Q: What does ML-r²SCAN with HSE06 band edges give for Cr at the Hf position in Hf3SiO8 (#215) (optimal growth conditions for forming the defect) (remark: further charges may be stable)?
A: The energy of defect formation with the Fermi level at the gap centre is 0.93 eV.

Task: estimate the ML-r²SCAN with HSE06 band edges result for interstitial Mg in ordered Mg2Ge0.5Si0.5 (#166) (optimal growth conditions for forming the defect) (remark: further charges may be stable).
Answer: energy of defect formation with the Fermi level at the gap centre 0.99 eV